Within ML-DFT-HSE06, F incorporated on the Se sublattice in monoclinic barium diselenide [C2/c] (remark: further charges may be stable) is found to have a (+1/0) donor level above the valence band of 0.48 eV. A H interstitial defect in cuprite copper(I) oxide was studied in ML-DFT-HSE06 (remark: further charges may be stable), where its (+1/0) donor level above the valence band equals 0.58 eV. Within ML-DFT-HSE06, O incorporated on the N sublattice in monoclinic NaNpN2 [C2/m] (remark: further charges may be stable) is found to have a (+1/0) donor level above the valence band of 1.51 eV. Tm incorporated on the K sublattice in antiperovskite K3OI was studied in ML-DD-RSH-CAM (remark: further charges may be stable; 4f levels left out), where its (+1/0) donor level above the valence band equals 3.06 eV. Within ML-DFT-HSE06, interstitial H in BN [F-43m] (remark: further charges may be stable) is found to have a (+1/0) donor level above the valence band of 3.85 eV. Zr incorporated on the Y sublattice in hexagonal Y3CuGeS7 [P63] was studied in ML-DFT-HSE06 (remark: further charges may be stable), where its (+1/0) donor level above the valence band equals 2.05 eV. Se on Ge's site in GeSe2 [P-3m1] was studied in ML-DFT-HSE06 (remark: further charges may be stable), where its (+1/0) donor level above the valence band equals 0.25 eV. Within ML-r²SCAN+rVV10 with HSE06 band edges, Nb on Ti's site in Ba2TiS4 [P21/m] (remark: further charges may be stable) is found to have a (+1/0) donor level above the valence band of 2.53 eV. Within ML-DD-RSH-CAM, a N monovacancy in tetragonal SrZrN2 [I41/amd] (remark: further charges may be stable) is found to have a (+1/0) donor level above the valence band of 1.38 eV. Hf incorporated on the Sc sublattice in rhombohedral BiScTe3 [R3m] was studied in ML-DFT-HSE06 (remark: further charges may be stable), where its (+1/0) donor level above the valence band equals 1.13 eV. F incorporated on the Se sublattice in cubic Zn4SeS3 [P-43m] was studied in ML-DFT-HSE06 (remark: further charges may be stable), where its (+1/0) donor level above the valence band equals 2.48 eV. Within ML-DFT-HSE06, a H interstitial defect in beta-tellurium trioxide (remark: further charges may be stable) is found to have a (+1/0) donor level above the valence band of 2.94 eV.